Q: What does ML-r2SCAN meta-GGA give for Zr5Sc5Ru4W4Au2 (P3m1)?
A: The plasmonic quality −ε1/ε2 at 633 nm is 0.02.

Q: What does ML-r2SCAN meta-GGA give for Sn₃PtCo₁₂ (No. 123)?
A: The interband ε2 (3 eV) is 12.0.

Task: estimate the ML-r2SCAN meta-GGA result for Sc₆Se₂S₃ (No. 12).
Answer: net moment 0.001 μB per atom

Task: estimate the ML-r2SCAN meta-GGA result for ReTi₃Sr₂NO₇ (No. 51).
Answer: width of hyperbolic range 0.450 eV

Task: estimate the ML-r2SCAN meta-GGA result for InNi2Pt3 (P-3m1).
Answer: net moment 0.291 μB per atom

Q: What does ML-r²SCAN shifted to the HSE06 gap give for ThSr₂O₄ (No. 55)?
A: The onset of direct absorption at 10 per μm is 6.03 eV.

Task: estimate the ML-r2SCAN meta-GGA result for WGa₂N₄ (No. 33).
Answer: volume 12.9 Å³ per atom

Q: What does ML-r²SCAN and r²SCAN+rVV10 give for In₂TeSe₆ (No. 12)?
A: The ionic permittivity is 20.7.